Surrogate-model predictions

formula, theory, ideal work of separation [J/m2]
iron(110) grown on Pt2Ge(10-11), ML-r2SCAN+rVV10, 3.63
thallium(10-11) grown on molybdenum monoboride (001), ML-r2SCAN+rVV10, 1.66
molybdenum disilicide (110) grown on arsenic(0001), ML-r2SCAN+rVV10, 1.24
TaNi2(001) grown on YCu5(10-10), ML-r2SCAN+rVV10, 3.78